In place of calculations or measurements, all entries below give a machine-learned model's estimate of what the named method would yield. Some random noise has been added.

The table lists the ML-estimated r²SCAN relaxed work of separation for Pd(111)/CrB-structured VB(111) with 4.8 N atoms per square nanometre between film and substrate (remark: not checked against measurements) as about 2.28 J m⁻².
Density functional theory with ML-estimated r²SCAN puts the work of separation (relaxed, with the impurity staying on whichever surface gives the lower energy) for FeB-structured TiSi(210) covered first with H at an areal density of 10.3 nm^-2 and then with CuAu(101) (remark: not checked against measurements) at about 1.44 J m⁻².
Applied to a layer of Co(0001) on a substrate of rhombohedral oxyfluoride-structured YOF(0001) with 12.1 atoms/nm² of N sandwiched between them (remark: not checked against measurements), ML-estimated r²SCAN gives the work of separation (relaxed, with the impurity staying on whichever surface gives the lower energy) as about 0.1 J m⁻².
The entry for Rh(111) deposited over O impurities at 9.6e14 cm⁻² on orthorhombic perovskite-structured SrHfO$_3$(001) (remark: this method failed a lab check: a work of adhesion's change between two substrates) records the ML-estimated r2SCAN+rVV10 work of separation after relaxation as 0.9 J m⁻².
With ML-estimated r²SCAN, the work of separation after relaxation for La(111) bonded to rock salt-structured TiN(001) with 11.2 F atoms per square nanometre in between (remark: not checked against measurements) is about 0.5 J m⁻².
